Surrogate-model predictions

ML-HSE06 gives migration of the Mn interstitial in rhombohedral lanthanum aluminium oxide (R-3c, #167) (2+ charge state) a migration barrier of 1.67 eV.
estimated r²SCAN gives H migration by the interstitial mechanism in InGaZnO4 (P2/m) (ordered crystalline, charge -1) a migration barrier of 1.04 eV.
ML-predicted HSE06 predicts that V_C-mediated Zr_C diffusion in 4H-carborundum (P6_3mc, #186) (neutral charge state) has a migration barrier of 5.08 eV.
ML-r²SCAN predicts that V_Te-mediated O_Te diffusion in zincblende zinc telluride (F-43m, #216) (2+ charge state) has a migration barrier of 1.42 eV.
ML-r²SCAN predicts that Mo migration by the interstitial mechanism in AlAs (F-43m) (zinc-blende, charge 0) has a migration barrier of 1.44 eV.
estimated HSE06 gives Mo migration by the interstitial mechanism in Y3Al5O12 (Ia-3d) (garnet, charge +6) a migration barrier of 1.95 eV.
ML-estimated HSE06 predicts that migration of the vanadium interstitial in rutile tin(IV) oxide (P4_2/mnm, #136) (1+ charge state) has a migration barrier of 1.13 eV.
surrogate HSE06 predicts that migration of the Ti interstitial in β-trisilicon tetranitride (P6_3/m, #176) (3+ charge state) has a migration barrier of 0.77 eV.
estimated r²SCAN predicts that migration of the Zn interstitial in cuprite red copper oxide (Pn-3m, #224) (2+ charge state) has a migration barrier of 0.32 eV.
estimated r²SCAN gives V_Ni-mediated Ba_Ni diffusion in orthorhombic nickel monosilicide (Pnma, #62) a migration barrier of 2.73 eV.
surrogate r²SCAN gives V_O-mediated P_O diffusion in monoclinic hafnium(IV) oxide (P2_1/c, #14) (1+ charge state) a migration barrier of 2.55 eV.
ML-estimated r²SCAN gives migration of the Mo interstitial in β-gallium sesquioxide (C2/m, #12) (3+ charge state) a migration barrier of 1.41 eV.